Estimated by a model fitted to DFT

4H-carborundum, chlorine-for-carbon substitution neighboring a selenium-for-silicon substitution (ClC–SeSi) by estimated HSE06 (remark: shallow levels aren't counted) -> transition level above valence band (+2/+1) 1.93 eV
monoclinic hafnium zirconate (HfZrO4) (Pc), aluminum-for-hafnium substitution neighboring a bromine-for-oxygen substitution (AlHf–BrO), an ordered alloy by ML-predicted HSE06 (remark: shallow levels aren't counted) -> transition level above valence band (0/-2) 5.27 eV